ML estimates (not simulated directly).

With ML-r²SCAN with HSE06 band edges, we obtain for a Na interstitial in orthorhombic HfO2 (space group Pbca) (defect formation energy minimized over growth conditions) (remark: further charges may be stable) a formation energy with Fermi level in mid gap of 2.4 eV.
Calculations on LiCuZnRaS4 (space group I-4) with ML-HSE06 hybrid DFT yield a formation energy of -1.0 eV/atom.
Calculations on the (10-14) rhombohedral CCa4Eu2O10V surface (space group R-3m) with ML-r2SCAN meta-GGA yield a work function of 2.7 eV.
Calculations on monoclinic AlMo2Si (space group Pm) with ML-r2SCAN meta-GGA yield an estimated band gap of 0.0 eV.
With ML-r2SCAN meta-GGA, we obtain for the (112) tetragonal CaMnPd6 surface (space group P4/mmm) a work function of 4.1 eV.
With ML-r²SCAN+rVV10, we obtain for a rhombohedral Cs2O(0001)/TiSi2(010) [Fddd] stack, lattice match 2 (remark: this method failed a lab check) a work of separation of 0.5 J/m².
Calculations on GeBr2F10 (space group P1) with ML-DD-r²SCANH yield an estimated band gap of 7.9 eV.
With ML-r²SCAN+rVV10, we obtain for tetragonal BC24CsF20 (space group I-42m) (remark: without LO-TO splitting) a highest zone-center phonon frequency of 1846 cm-1.